{"formula": "Mo(110) on HfGeO4(112) (scheelite structure)", "xc": "ML-r²SCAN+rVV10", "remark": "this method failed a lab check", "Young contact angle θY [°]": 104}
{"formula": "Mg-ended KMgF3(001)–Pt(111) interface", "xc": "ML-r²SCAN+rVV10", "remark": "this method failed a lab check", "Young contact angle θY [°]": 137}
{"formula": "LiF(001)–Os(0001) interface", "xc": "ML-r²SCAN+rVV10", "remark": "this method failed a lab check", "Young contact angle θY [°]": 153}
{"formula": "ZnO(11−20)–Rh(111) interface", "xc": "ML-r²SCAN+rVV10", "remark": "this method failed a lab check", "Young contact angle θY [°]": 111}
{"formula": "Na2O(111)–Sn(100) interface", "xc": "ML-r²SCAN+rVV10", "remark": "this method failed a lab check", "Young contact angle θY [°]": 107}
{"formula": "Rh(001) on Ti-ended CaTiO3(010) (orthorhombic perovskite structure)", "xc": "ML-r²SCAN+rVV10", "remark": "this method failed a lab check", "Young contact angle θY [°]": 114}
{"formula": "W(110) on Ca-ended CaSnO3(010) (orthorhombic perovskite structure)", "xc": "ML-r²SCAN+rVV10", "remark": "this method failed a lab check", "Young contact angle θY [°]": 130}
{"formula": "Cu(111) on TiO2(100) (rutile structure)", "xc": "ML-r²SCAN+rVV10", "remark": "this method failed a lab check", "Young contact angle θY [°]": 128}
{"formula": "bixbyite-structured In2O3(110)–Al3Sc(111) interface", "xc": "ML-r²SCAN+rVV10", "remark": "this method failed a lab check", "Young contact angle θY [°]": 72}
{"formula": "Al3Sc(111) on BeAl2O4(101) (olivine structure)", "xc": "ML-r²SCAN+rVV10", "remark": "this method failed a lab check", "Young contact angle θY [°]": 95}
{"formula": "Ag(001) on Pt2Si(101) (ThH2 structure)", "xc": "ML-r²SCAN+rVV10", "remark": "this method failed a lab check", "Young contact angle θY [°]": 41}
{"formula": "O-ended PdCoO2(0001)–Pd(001) interface", "xc": "ML-r²SCAN+rVV10", "remark": "this method failed a lab check", "Young contact angle θY [°]": 74}
{"formula": "V2C(110)–Mo(110) interface", "xc": "ML-r²SCAN+rVV10", "remark": "this method failed a lab check", "Young contact angle θY [°]": 67}
{"formula": "PbWO4(001)–In(101) interface", "xc": "ML-r²SCAN+rVV10", "remark": "this method failed a lab check", "Young contact angle θY [°]": 104}
{"formula": "Pt2Si(100)–Ag(001) interface", "xc": "ML-r²SCAN+rVV10", "remark": "this method failed a lab check", "Young contact angle θY [°]": 30}
{"formula": "B-ended AlB2(10−14)–Ti(0001) interface", "xc": "ML-r²SCAN+rVV10", "remark": "this method failed a lab check", "Young contact angle θY [°]": 31}
{"formula": "Ni2Si(101)–Bi(0001) interface", "xc": "ML-r²SCAN+rVV10", "remark": "this method failed a lab check", "Young contact angle θY [°]": 0}
{"formula": "Ti-ended Ti2SC(0001)–Hf(0001) interface", "xc": "ML-r²SCAN+rVV10", "remark": "this method failed a lab check", "Young contact angle θY [°]": 25}
{"formula": "Ag(001) on RhSi(110) (FeSi structure)", "xc": "ML-r²SCAN+rVV10", "remark": "this method failed a lab check", "Young contact angle θY [°]": 48}
{"formula": "4H-structured SiC(11−20)–Mo(110) interface", "xc": "ML-r²SCAN+rVV10", "remark": "this method failed a lab check", "Young contact angle θY [°]": 80}
{"formula": "NaF(001)–Fe(110) interface", "xc": "ML-r²SCAN+rVV10", "remark": "this method failed a lab check", "Young contact angle θY [°]": 149}
{"formula": "Ca(111) on Mo2B(101) (CuAl2 structure)", "xc": "ML-r²SCAN+rVV10", "remark": "this method failed a lab check", "Young contact angle θY [°]": 0}
{"formula": "layered boron nitride-structured BN(0001)–Ir(001) interface", "xc": "ML-r²SCAN+rVV10", "remark": "this method failed a lab check", "Young contact angle θY [°]": 148}
{"formula": "Mo(110) on BaO(110) (rock salt structure)", "xc": "ML-r²SCAN+rVV10", "remark": "this method failed a lab check", "Young contact angle θY [°]": 121}